Surrogate-model predictions

Within ML-DFT-HSE06, a pair made of arsenic on the oxygen site and silicon on the aluminum site in theta-alumina is found to have a pair binding energy ((As<sub>O</sub>–Si<sub>Al</sub>)[2−] formed from As<sub>O</sub>[−] + Si<sub>Al</sub>[−], positive = bound) of 0.75 eV.
Within surrogate DFT-HSE06, a pair made of strontium on the silicon site and interstitial potassium in alpha-quartz silica is found to have a pair binding energy (E<sub>F</sub> at the CBM, positive = bound) of 0.31 eV.